Rough figures, taken from calculations and perturbed at random

monoclinic ZrO2 (P21/c), Ga_Zr-N_O complex; approximate HSE06; thermodynamic +4/+3 level above the valence band: 1.14 eV
4H-SiC (P63mc), C in place of one Si atom paired with O on the C site; approximate HSE06; location of ε(+1/0) above the valence band edge: 2.61 eV
zinc-blende BN, N vacancy; approximate HSE06 (remark: v_N can rearrange into a lower defect); transition level above valence band (0/-1): 5.22 eV
zircon-type HfSiO4, N at an O site paired with a P_Si substitution; approximate HSE06 (remark: N_O–P_Si(+5) may not be converged); ε(+5/+2) − E_V: 1.03 eV
wurtzite GaN, single Li atom replacing Ga immediately neighbouring the Si-on-Ga substitution; approximate HSE06; thermodynamic 0/-1 level above the valence band: 0.84 eV
bixbyite In2O3, substitutional Si on the In site with the N-on-O substitution as its nearest neighbour; approximate HSE06 (remark: the host may rearrange around N_O–Si_In(+2)); +3/+2 ionization level above the VBM: 1.33 eV
w-AlN, Ti on Al's site next to Zr on Al's site; approximate HSE06; transition level above valence band (-1/-2): 5.31 eV
InGaZnO4 (P2/m), single Mg atom replacing Zn with substitutional Li on the Zn site as its nearest neighbour, an ordered alloy; approximate HSE06; transition level above valence band (+1/0): 0.27 eV